amorphous Ge27Si19Se54 by ML-r2SCAN+rVV10 (remark: a learned potential made the glass) => modulus of elasticity 23.5 GPa
a-Zr–Si–O (18.7 at.% Zr, 14.7 at.% Si and 66.7 at.% O) by ML-r2SCAN+rVV10 (remark: a learned potential made the glass) => modulus of elasticity 97 GPa
a-Zn–Si–Sc–O (31.7 at.% Zn, 8.5 at.% Si, 4.5 at.% Sc and 55.4 at.% O) by ML-r2SCAN+rVV10 (remark: a learned potential made the glass) => modulus of elasticity 90 GPa
a-Zn–In–Sn–Hf–O (21.9 at.% Zn, 8.8 at.% In, 6.7 at.% Sn, 4.6 at.% Hf and 57.9 at.% O) by ML-r2SCAN+rVV10 (remark: a learned potential made the glass) => modulus of elasticity 110 GPa